Values estimated by a neural network for known or invented materials (not first-principles results):

crystal, symmetry, functional, modulus of rigidity [GPa]
AcCFN2, No. 15, ML-r2SCAN+rVV10, 37.8
zirconium bromide Zr7Br5, No. 65, ML-DFT-r2SCAN, 21.4
CsIn2Ir2P2Ru2, No. 115, ML-DFT-r2SCAN, 40.3
intermetallic Al2Cd, No. 227, ML-r2SCAN+rVV10, 26.1
barium lanthanum bismuth selenide BaLa3BiSe3, No. 166, ML-r2SCAN+rVV10, 31.8
Ca3LaBiSe3, P4/mmm, ML-DFT-r2SCAN, 32.6
N2O3Re8, No. 166, ML-DFT-r2SCAN, 129
CuIr3Rh4Si8Sr4, No. 119, ML-DFT-r2SCAN, 66
tantalum niobium nickel boride Ta2NbNi2B4, No. 71, ML-DFT-r2SCAN, 201
strontium manganese indium oxide SrMnIn4O8, No. 121, ML-r2SCAN+U, 44.9
intermetallic Sc4In5Cu, No. 83, ML-DFT-r2SCAN, 41.1
radium rhodium selenide Ra4RhSe, No. 221, ML-r2SCAN+rVV10, 8.8